Surrogate-model predictions

bulk hexagonal BN, single As atom replacing B with the Li_i defect as its nearest neighbour by ML-estimated HSE06 => binding energy (Fermi level at mid-gap) 0.77 eV
4H-SiC (P63mc), extra N atom between lattice sites next to the Sc_Si substitutional defect by ML-estimated HSE06 => binding energy with the Fermi level at the valence band's top 1.35 eV
α-Al2O3 (R-3c), Cl at an interstitial site immediately neighbouring Re on the Al sublattice by ML-HSE06 => reaction energy gain for Re_Al(+1) + Cl_i(0) → Re_Al–Cl_i(+1) 1.15 eV
fluorite CeO2, As at a site normally held by Ce in the first coordination shell of Sn substituting for Ce by estimated HSE06 => neutral binding energy 0.31 eV
diamond cubic Si, 1NN complex of a single B atom replacing Si with Ga at a site normally held by Si by estimated HSE06 => binding energy with the Fermi level at the conduction band's bottom -0.45 eV
HfO2 (Pca21), Ba_Hf substitutional defect paired with the La_Hf substitutional defect at nearest-neighbour distance by estimated HSE06 => binding energy, neutral complex from neutral partners 0.43 eV
wurtzite GaN, nearest-neighbor pair of zirconium on the gallium site and carbon at a gallium site by ML-estimated HSE06 => charge-conserving binding energy for C_Ga(+1) + Zr_Ga(+1) + 2 e⁻ → C_Ga–Zr_Ga(0) 0.79 eV
β-Si3N4, Be_Si-Zn_Si complex by surrogate HSE06 => fixed-charge binding energy for Be_Si(-2) + Zn_Si(-2) → Be_Si–Zn_Si(-4) -2.07 eV
zinc-blende GaAs, one Li atom in an interstitial position next to F occupying one As site by ML-predicted HSE06 => binding energy for F_As(0) + Li_i(+1) → F_As–Li_i(+1) 0.53 eV
low quartz (SiO2), K occupying one Si site and As substituting for Si on neighbouring sites by estimated HSE06 => binding energy of the complex formed via As_Si(+1) + K_Si(-3) → As_Si–K_Si(-2) 3.25 eV
wurtzite AlN (P63mc), Be-on-Al substitution as a nearest neighbour of one P atom in place of a host N atom by estimated HSE06 => pair binding energy at total charge -1 0.53 eV
InGaZnO4 (P2/m), complex of the F_i defect and the Cd_In substitutional defect at nearest-neighbour separation, an ordered alloy by estimated HSE06 => stabilization energy of the pair in Cd_In(-1) + F_i(0) → Cd_In–F_i(-1) 0.28 eV